LaAsPd2W2N3 (Cmcm), neutral Pd vacancy, Pd-rich
functional: ML-r2SCAN
formation energy E_f: 0.91 eV